Estimates, from a fitted model

Columns: ML-estimated atomic volume [Å³ per atom]; ML-estimated Debye temperature [K]
monoclinic V2Sb2PbO13 [P21/c], 14.53, 340
Sr0.2Ca0.8SiO3, 12.99, 570
Na6GeSeO8, 12.73, 430
CeLu4Ir3, 22.1, 180
SrRbOF3, 18.34, 240
tetragonal K0.08Nb0.92H4 [I41/amd], 7.76, 400
CrNa2P2O9, 12.91, 400
HfGeO, 14.19, 400
Pd2BHN4, 10.90, 350
SbN6S8Br5 [P21/c], 24.1, 150
La7Si12Ni4In, 20.2, 380
Ga0.94B0.06As, 22.0, 350
CsNa2O8P2Sc, 13.56, 460
orthorhombic Ta3Nd2H3O9 [Pnma], 11.40, 390
BaIr2SO8, 13.69, 290
NiH4NPO4, 8.67, 480
K2LiScNb2O8, 14.09, 440
GaSr3Se4H, 25.5, 220
AuPdLa4, 29.9, 150
Rb2LiYBr6, 32.7, 160
CsTeCl3, 33.8, 140
GaBaRb2F7, 17.12, 260
Fe3LiRb2F12, 14.39, 340
Mg4In2P2Ru, 19.57, 310